Crystal & System & Method & Remark & Transition level above valence band (+1/0) [eV] \\
\hline
rock-salt sodium iodide & I monovacancy (VI) & ML-HSE & further charges may be stable & 3.46 \\